amorphous Mg67Zr27La6 oxide / ML-HSE06 hybrid DFT (remark: a learned potential made the glass) / estimated gap with tail states: 4.80 eV
a-As23Te77 / ML-HSE06 hybrid DFT (remark: a learned potential made the glass) / estimated gap without tail states: 1.20 eV
amorphous La38Si37Y15V10 oxynitride with 31% N / ML-HSE06 hybrid DFT (remark: a learned potential made the glass) / estimated gap with tail states: 3.75 eV
a-MgO-Y2O3-SiO2 (19.1 mol% SiO2 and 12.4 mol% Y2O3, balance MgO) / ML-HSE06 hybrid DFT (remark: a learned potential made the glass) / estimated gap with tail states: 4.95 eV
amorphous As54La41Sr5 oxynitride with 31% N / ML-r2SCAN meta-GGA (remark: a learned potential made the glass) / estimated gap with tail states: 2.77 eV
amorphous S49As32Se19 / ML-HSE06 hybrid DFT (remark: a learned potential made the glass) / estimated gap without tail states: 2.55 eV
amorphous La48Si35Al17 oxynitride with 37% N / ML-HSE06 hybrid DFT (remark: a learned potential made the glass) / estimated gap with tail states: 3.89 eV
a-Si0.68Al0.28Sc0.04OxNy (N/(N+O) = 0.12) / ML-r2SCAN meta-GGA (remark: a learned potential made the glass) / estimated gap with tail states: 3.72 eV
a-Ge43Sb20Se13Si24 / ML-HSE06 hybrid DFT (remark: a learned potential made the glass) / estimated gap without tail states: 1.49 eV
a-Ge13Te87 / ML-HSE06 hybrid DFT (remark: a learned potential made the glass) / estimated gap without tail states: 1.19 eV
a-Ge23Sb10Se67 / ML-HSE06 hybrid DFT (remark: a learned potential made the glass) / estimated gap without tail states: 2.26 eV
a-Ge27S19Se54 / ML-HSE06 hybrid DFT (remark: a learned potential made the glass) / estimated gap without tail states: 2.53 eV